an ML model of a dielectric-dependent hybrid with spin–orbit coupling gives the AgSbO3/PbTiO3 interface, (001) orientation, at the in-plane lattice constant of PbSnO3 (remark: this method failed a lab check) a conduction band offset E_c(PbTiO3) − E_c(AgSbO3) of 1.82 eV.
an ML model of a dielectric-dependent hybrid with spin–orbit coupling predicts that the PbHfO3/PbZrO3 interface, (001) orientation, at the in-plane lattice constant of BaHf0.5Sn0.5O3 (remark: this method failed a lab check) has a conduction band offset E_c(PbZrO3) − E_c(PbHfO3) of 0.08 eV.
an ML model of a dielectric-dependent hybrid with spin–orbit coupling gives the β-Bi2O3/β-(In0.25Ga0.75)2O3 interface, (−201) orientation, at the in-plane lattice constant of β-Al0.5In0.5GaO3 (remark: this method failed a lab check) a conduction band offset E_c(β-In0.5Ga1.5O3) − E_c(β-Bi2O3) of 0.50 eV.
an ML model of a dielectric-dependent hybrid with spin–orbit coupling predicts that SrSnO3/SrZrO3 on BaSnO3(001) (remark: this method failed a lab check) has a conduction band offset E_c(SrZrO3) − E_c(SrSnO3) of 2.01 eV.
an ML model of a dielectric-dependent hybrid with spin–orbit coupling predicts that the β-(Al0.75Ga0.25)2O3/β-(In0.125Ga0.875)2O3 interface, (010) orientation, at the in-plane lattice constant of β-Al0.25Ga1.75O3 (remark: this method failed a lab check) has a conduction band offset E_c(β-In0.25Ga1.75O3) − E_c(β-Al1.5Ga0.5O3) of -1.74 eV.
an ML model of a dielectric-dependent hybrid with spin–orbit coupling predicts that the KNb0.5Sb0.5O3/KTaO3 interface, (001) orientation, at the in-plane lattice constant of KNbO3 (remark: this method failed a lab check) has a conduction band offset E_c(KTaO3) − E_c(KNb0.5Sb0.5O3) of -0.50 eV.
an ML model of a dielectric-dependent hybrid with spin–orbit coupling predicts that β-Al1.25Ga0.75O3/β-Al0.75Ga1.25O3 on β-AlGaO3(010) (remark: this method failed a lab check) has a conduction band offset E_c(β-Al0.75Ga1.25O3) − E_c(β-Al1.25Ga0.75O3) of -0.55 eV.
an ML model of a dielectric-dependent hybrid with spin–orbit coupling gives BaTi0.5Ge0.5O3/La0.5Y0.5ScO3 on SrTiO3(001) (remark: this method failed a lab check) a conduction band offset E_c(La0.5Y0.5ScO3) − E_c(BaTi0.5Ge0.5O3) of 1.94 eV.
an ML model of a dielectric-dependent hybrid with spin–orbit coupling predicts that the β-(In0.125Ga0.875)2O3/β-Al1.25In0.25Ga0.5O3 interface, (−201) orientation, at the in-plane lattice constant of β-Ga2O3 (remark: this method failed a lab check) has a conduction band offset E_c(β-Al1.25In0.25Ga0.5O3) − E_c(β-In0.25Ga1.75O3) of 0.80 eV.
an ML model of a dielectric-dependent hybrid with spin–orbit coupling predicts that the β-(Al0.75In0.25)2O3/β-Al0.75In0.5Ga0.75O3 interface, (001) orientation, at the in-plane lattice constant of β-Al1.5Ga0.5O3 (remark: this method failed a lab check) has a conduction band offset E_c(β-Al0.75In0.5Ga0.75O3) − E_c(β-Al1.5In0.5O3) of -0.82 eV.
an ML model of a dielectric-dependent hybrid with spin–orbit coupling predicts that the Na0.5Ag0.5NbO3/La0.5Y0.5Al0.75Sc0.25O3 interface, (001) orientation, at the in-plane lattice constant of GdScO3 (remark: this method failed a lab check) has a conduction band offset E_c(La0.5Y0.5Al0.75Sc0.25O3) − E_c(Na0.5Ag0.5NbO3) of 3.40 eV.
an ML model of a dielectric-dependent hybrid with spin–orbit coupling predicts that the La0.5Y0.5GaO3/PbHfO3 interface, (001) orientation, at the in-plane lattice constant of SrTiO3 (remark: this method failed a lab check) has a conduction band offset E_c(PbHfO3) − E_c(La0.5Y0.5GaO3) of -1.88 eV.